Predictions of a model fitted to DFT.

Calculations on tetragonal SnZn₂La₅ (I4/mcm) with ML-r²SCAN yield a plasma energy ħω_p of 1.9 eV.
Calculations on a sulfur-on-yttrium antisite defect (S_Y) in monoclinic MgY₄S₇ (C2/m) (in the growth environment that most promotes this defect) with ML-r²SCAN+rVV10 with HSE06 band edges (remark: further charges may be stable) yield a formation energy with the Fermi level at midgap of 1.9 eV.
Calculations on the junction between GaAsSb (Sb content 87.5%) and CdMgSe (Cd content 56.25%), (001) orientation, at the in-plane lattice constant of InP with ML-HSE06 with spin–orbit coupling (remark: this method failed a lab check) yield a VBO (first layer relative to the second layer) of 1.9 eV.
Calculations on zirconia(110) [Fm-3m] with a lanthanum(0001) [P6₃/mmc] overlayer, coincidence cell 4 with ML-r²SCAN+rVV10 with HSE06 band edges (remark: this method failed a lab check) yield an electron Schottky barrier of 0.5 eV.
Calculations on an orthorhombic La₃GeTe₂(013) slab (Immm) with ML-r²SCAN+rVV10 yield a γ_surf of 0.7 J/m2.
With ML-r²SCAN+U+rVV10, we obtain for monoclinic MnMgCl₆ (C2) an effective mass of electrons of 4 m_e.
With ML-r²SCAN, we obtain for amorphous Sb45Al33Ti22 oxynitride with 22% N (remark: a learned potential made the glass) a predicted Eg including tail states of 2.2 eV.
Calculations on amorphous Al45P19B18Si18 oxide with ML-r²SCAN (remark: a learned potential made the glass) yield an ε(0) of 5.0.
Calculations on a-(SnO₂)₀.₅₆₃(Ga₂O₃)₀.₁₉₈(WO₃)₀.₂₄ with ML-r²SCAN+rVV10 (remark: a learned potential made the glass) yield an energy of formation from the elements of -1.9 eV/atom.
With ML-HSE06 with spin–orbit coupling, we obtain for the junction between Al₀.₆₈₇₅Ga₀.₃₁₂₅P₀.₅₆₂₅Sb₀.₄₃₇₅ and aluminum antimonide, (001) orientation, at the in-plane lattice constant of GaSb (remark: this method failed a lab check) a VBO (first layer relative to the second layer) of -0.1 eV.
Calculations on hexagonal ZnAg₂ (P-62m) with ML-r²SCAN yield a plasma energy ħω_p of 7.5 eV.
Calculations on a substitutional chlorine impurity at the oxygen site (Cl_O) in monoclinic C₁₆H₆O₈Pb₂ (C2/m) with ML-DD-RSH-CAM (remark: further charges may be stable) yield a (+/0) thermodynamic transition level above the valence band edge of 2.7 eV.
Calculations on Se on W's site in WSeO (P-6m2) with ML-DD-RSH-CAM (remark: further charges may be stable) yield a (0/-) thermodynamic transition level above the valence band edge of 1.1 eV.
Calculations on the junction between β-AlGaO₃ and β-(Al₀.₇₅Ga₀.₂₅)₂O₃, (010) orientation, at the in-plane lattice constant of β-Ga₂O₃ with an ML model of a dielectric-dependent hybrid with spin–orbit coupling (remark: this method failed a lab check) yield a VBO (first layer relative to the second layer) of 0.1 eV.
With ML-r²SCAN+rVV10, we obtain for orthorhombic CuPO₄ (Imma) (300 K) a lattice thermal conductivity without isotope scattering of 16 W/m-K.
Calculations on triclinic FeTl₄O₄ (P-1) with ML-r²SCAN+U and HSE06 yield an ion-clamped dielectric constant of 6.5.
With ML-r²SCAN with HSE06's shift, we obtain for a-(La₂O₃)₀.₅₁(Na₂O)₀.₂₇(B₂O₃)₀.₂₂ (remark: a learned potential made the glass; this method failed a lab check) a predicted Eg (Tauc) of 5.1 eV.
Calculations on tetragonal Sr₂SeF₂ (I4/mmm) with ML-HSE yield a predicted electronic band gap of 3.9 eV.
Calculations on tetragonal Li₂Te₂O₇ (I4₁/amd) with ML-r²SCAN0 yield an E_f of -1.4 eV/atom.
With ML-r²SCAN, we obtain for a neutral copper vacancy (V_Cu) in tetragonal Ni₂CuSb₃ (P4/mmm) (Cu-rich chemical potentials) a formation energy E_f of 0.0 eV.
With ML-r²SCAN, we obtain for ScPd/gallium nitride (0001) a specific interfacial energy of 0.4 J/m2.
With ML-HSE, we obtain for a substitutional terbium impurity at the calcium site (Tb_Ca) in monoclinic calcium metatantalate (CaTa₂O₆) (C2/m) (remark: further charges may be stable; 4f levels left out) a (+/0) thermodynamic transition level above the valence band edge of 5.2 eV.
Calculations on tetragonal Zr₂Y₂O₅S₂ (I4/mmm) with ML-r²SCAN0 (remark: without LO-TO splitting) yield a highest-frequency Γ mode without LO–TO splitting of 877 cm⁻¹.
With ML-r²SCAN, we obtain for crystalline Cd on amorphous Al2O3 with 2 O/nm² between them (remark: a learned potential made the glass) a W_sep (unrelaxed) of 2.0 J/m2.
With ML-r²SCAN, we obtain for vanadium monoboride/silicon(110) a specific interfacial energy of 1.7 J/m2.
Calculations on a-Bi₁₇C₄₉N₃₄ (at.%, ρ = 2.106 g/cm³) with ML-r²SCAN+rVV10 (remark: a learned potential made the glass) yield a modulus of elasticity in tension of 86 GPa.
With ML-r²SCAN, we obtain for K on BAs(110) a specific interfacial energy of 0.1 J/m2.
With ML-r²SCAN+rVV10, we obtain for tetragonal MnGeBi₈S₁₄ (P4₂/mmc) (300 K) a lattice thermal conductivity without isotope scattering of 1.0 W/m-K.
With ML-r²SCAN, we obtain for triclinic Ta₃ZrErBa₃O₁₄ (P-1) an effective hole mass of 4 m_e.
Calculations on Ir(111) on YPO4(100) (zircon structure) with ML-r²SCAN+rVV10 (remark: this method failed a lab check) yield a work of separation (WoS) of 0.8 J/m2.
With ML-r²SCAN on a learned potential's paths, we obtain for oxygen vacancy (V_O) diffusion in cubic TiAl₃O₄ (Pm-3m) (path: the easiest) an Em of 1.6 eV.
Calculations on amorphous Ga26S44Te30 with ML-r²SCAN+D3 (remark: a learned potential made the glass) yield a predicted gap without tail states of 1.2 eV.